Task: estimate the ML-r²SCAN result for crystalline niobium carbide on a-ZrO2, with 2 O/nm² at the interface (remark: a learned potential made the glass).
Answer: unrelaxed interfacial separation energy per unit area 3.5 J/m²

Q: What does ML-r²SCAN give for Zr3Ba on amorphous HfO2 (remark: a learned potential made the glass)?
A: The unrelaxed interfacial separation energy per unit area is 2.5 J/m².

Q: What does ML-r²SCAN give for crystalline Ti3ScN4 on a-ZrO2 (remark: a learned potential made the glass)?
A: The unrelaxed interfacial separation energy per unit area is 2.0 J/m².

Task: estimate the ML-r²SCAN result for crystalline PbSrN2 on amorphous ZrO2 with 4.5 O/nm² between them (remark: a learned potential made the glass).
Answer: unrelaxed interfacial separation energy per unit area 3.0 J/m²

Q: What does ML-r²SCAN give for crystalline Hf3TaN4 on a-HfO2 (remark: a learned potential made the glass)?
A: The unrelaxed interfacial separation energy per unit area is 1.4 J/m².

Q: What does ML-r²SCAN give for Sr3Pt on a-HfSiO4, with 7 O/nm² at the interface (remark: a learned potential made the glass)?
A: The unrelaxed interfacial separation energy per unit area is 2.2 J/m².

Q: What does ML-r²SCAN give for ZnPt on a-SiO2 (remark: a learned potential made the glass)?
A: The unrelaxed interfacial separation energy per unit area is 0.4 J/m².

Task: estimate the ML-r²SCAN result for crystalline NiRh on amorphous HfSiO4 (remark: a learned potential made the glass).
Answer: unrelaxed interfacial separation energy per unit area 0.9 J/m²

Task: estimate the ML-r²SCAN result for crystalline Pt3Mo on amorphous ZrO2 with 7 O/nm² between them (remark: a learned potential made the glass).
Answer: unrelaxed interfacial separation energy per unit area 2.7 J/m²

Task: estimate the ML-r²SCAN result for Co3Pb on a-SiO2 (remark: a learned potential made the glass).
Answer: unrelaxed interfacial separation energy per unit area 0.0 J/m²

Task: estimate the ML-r²SCAN result for PtMo on a-HfO2 (remark: a learned potential made the glass).
Answer: unrelaxed interfacial separation energy per unit area 2.5 J/m²

Q: What does ML-r²SCAN give for V3Ru on a-HfSiO4 (remark: a learned potential made the glass)?
A: The unrelaxed interfacial separation energy per unit area is 2.0 J/m².

Task: estimate the ML-r²SCAN result for crystalline ReZr on a-ZrO2 (remark: a learned potential made the glass).
Answer: unrelaxed interfacial separation energy per unit area 4.5 J/m²

Task: estimate the ML-r²SCAN result for LaPt on amorphous HfO2 with 2 O/nm² between them (remark: a learned potential made the glass).
Answer: unrelaxed interfacial separation energy per unit area 3.1 J/m²

Task: estimate the ML-r²SCAN result for Tc3W on a-HfSiO4 (remark: a learned potential made the glass).
Answer: unrelaxed interfacial separation energy per unit area 1.6 J/m²

Q: What does ML-r²SCAN give for NbV on amorphous Al2O3 (remark: a learned potential made the glass)?
A: The unrelaxed interfacial separation energy per unit area is 3.0 J/m².